The following values are all machine-learning estimates of the named functional's results, rather than calculations or measurements. Some random noise has been added.

Entry for the Mg/Si(111) heterointerface hosting Bi on the Si sublattice (remark: an idealized interface): ML-estimated DFT-r2SCAN segregation energy (negative when the best interface site is more stable than a site inside the semiconductor) = -1.5 eV.
For the Hf interstitial at an interface site in the ZrAg/Ge(100) stack (remark: an idealized interface), we find the ML-estimated DFT-r2SCAN interfacial dopant segregation energy to be -3.71 eV.
For one Cr atom in an interstitial position at the junction of Pt5Ga3 and Si(100) (remark: an idealized interface), the interfacial segregation energy (energy at the preferred interface site, taking the semiconductor interior as zero) at the ML-estimated DFT-r2SCAN level of theory is about -1.5 eV.
Within the ML-estimated DFT-r2SCAN approximation, the energy of segregation (dopant at the optimal interface site minus dopant in the semiconductor) for Ga at a site normally held by Si at the interface between NbIr and Si(110) (remark: an idealized interface) takes the value -0.79 eV.
Estimated dopant segregation energy for Li (bcc) on SiGe(110) with substitutional Al at the interface (remark: an idealized interface) (ML-estimated DFT-r2SCAN): about -0.8 eV.
Our ML-estimated DFT-r2SCAN estimate of the segregation energy (final minus initial energy as the dopant leaves the semiconductor interior for the best interface site) for substitutional Al at the plane of contact between CoSi and Ge(100) (remark: an idealized interface) is -1.07 eV.
Using ML-estimated DFT-r2SCAN, we find that the best-site segregation energy (interface minus semiconductor interior) for an interstitial Nb atom at the TaSi2/Ge(110) interface (remark: an idealized interface) is -2.83 eV.
At the ML-estimated DFT-r2SCAN level, the segregation energy (best interface site versus semiconductor bulk, negative values favour pile-up) for substitutional Bi in the interfacial region of TaGe2/Si(100) (remark: an idealized interface) is -0.8 eV.
Result for a single Ga atom replacing Si placed at the Na-on-SiGe(100) interface (remark: an idealized interface), ML-estimated DFT-r2SCAN level, interfacial dopant segregation energy: about -0.5 eV.
The ML-estimated DFT-r2SCAN functional places the interface segregation energy (referenced to the dopant inside the semiconductor, negative if the best interface site attracts it) for one In atom in place of a host Si atom at the LaGe/Si(110) interface (remark: an idealized interface) at -1.5 eV.
